# Properties predicted by machine learning for materials that may not exist (not simulated directly)

We ran ML-r²SCAN+rVV10 on TlGa2Si2AuO9 [P-31m] (temperature: 300) and found that its average lattice thermal conductivity κ_L at 300 K without isotope scattering (Boltzmann transport equation, r2SCAN) is 3.20 W/(m K). We ran ML-r²SCAN+rVV10 on Sr2As2Se6 [P21/c] and found that its average lattice thermal conductivity κ_L at 300 K without isotope scattering (Boltzmann transport equation, r2SCAN) is 0.97 W/(m K). We ran ML-r²SCAN+rVV10 on LiPdO [P213] and found that its average lattice thermal conductivity κ_L at 300 K without isotope scattering (Boltzmann transport equation, r2SCAN) is 7.0 W/(m K). When NaLiBa2B2Se6 [P21/c] (temperature: 300) is calculated with ML-r²SCAN, the average lattice thermal conductivity κ_L at 300 K without isotope scattering (Boltzmann transport equation, r2SCAN) is 0.45 W/(m K). When ZnFeSnS3 [P-3m1] (at 300 K) is calculated with ML-r²SCAN+rVV10, the lattice thermal conductivity κ_l in the absence of isotopic disorder is 1.49 W/(m K). We ran ML-r²SCAN on ordered LiRbAgIn2.5Ga0.5Te6 [C2/c] (temperature: 300) and found that its average lattice thermal conductivity κ_L at 300 K without isotope scattering (Boltzmann transport equation, r2SCAN) is 0.293 W/(m K). We ran ML-r²SCAN on Pt3SnO8 [P2/m] and found that its average lattice thermal conductivity κ_L at 300 K without isotope scattering (Boltzmann transport equation, r2SCAN) is 53 W/(m K). We ran ML-r²SCAN on NiY2S3O13 [Pnma] (at 300 K) and found that its lattice thermal conductivity κ_l in the absence of isotopic disorder is 1.61 W/(m K). We ran ML-r²SCAN on Rb3Ra2FeCu3O8 [C2] (at 300 K) and found that its lattice thermal conductivity κ_l in the absence of isotopic disorder is 1.58 W/(m K). We ran ML-r²SCAN on Al2Zn5CdSe8O [Imm2] (temp. 300 K) and found that its lattice thermal conductivity κ_l in the absence of isotopic disorder is 5.6 W/(m K). We ran ML-r²SCAN on RbKHfO3 [C2/c] and found that its average lattice thermal conductivity κ_L at 300 K without isotope scattering (Boltzmann transport equation, r2SCAN) is 2.34 W/(m K). We ran ML-r²SCAN+rVV10 on Sr6O3Se2S [C2/m] (temp. 300 K) and found that its lattice thermal conductivity κ_l in the absence of isotopic disorder is 4.1 W/(m K). When Cd3OS2 [Fdd2] (at 300 K) is calculated with ML-r²SCAN+rVV10, the lattice thermal conductivity κ_l in the absence of isotopic disorder is 2.90 W/(m K). We ran ML-r²SCAN+rVV10 on AgKHgSiO4 [C2] (temperature: 300) and found that its average lattice thermal conductivity κ_L at 300 K without isotope scattering (Boltzmann transport equation, r2SCAN) is 1.17 W/(m K). When Rb2PtTe2 [Immm] (temperature: 300) is calculated with ML-r²SCAN, the average lattice thermal conductivity κ_L at 300 K without isotope scattering (Boltzmann transport equation, r2SCAN) is 1.74 W/(m K). We ran ML-r²SCAN on Li2YLuSi2O8 [C2/c] (temperature: 300) and found that its average lattice thermal conductivity κ_L at 300 K without isotope scattering (Boltzmann transport equation, r2SCAN) is 4.1 W/(m K).